These calculated values have been blurred a little, so none is exact

approximate HSE06 hybrid DFT gives hydrogen in an interstitial position adjacent to a vacancy on the hafnium sublattice in o-HfO2 in Pca21 (remark: the host may rearrange around v_Hf–H_i(0)) an acceptor ionization energy (0/−) of 1.88 eV.